Rough figures, taken from calculations and perturbed at random

approximate HSE06 run on α-quartz SiO2 (P3221), Mg on Si's site next to interstitial Li (remark: the host may rearrange around Mg_Si(0)) finished: binding energy Eb ((Mg_Si–Li_i)^{•} formed from Mg_Si^{×} + Li_i^{•}, positive = bound) = 0.52 eV
approximate HSE06 run on β-Ga2O3 (C2/m, #12), gallium-site germanium paired with oxygen-site nitrogen finished: binding energy Eb (neutral pair from neutral constituents, positive = bound) = 2.49 eV
approximate HSE06 run on monoclinic HfO2 (P21/c), Ba on Hf's site next to Ta on Hf's site finished: binding energy Eb ((Ba_Hf–Ta_Hf)′′ formed from Ba_Hf′′ + Ta_Hf^{×}, positive = bound) = 0.12 eV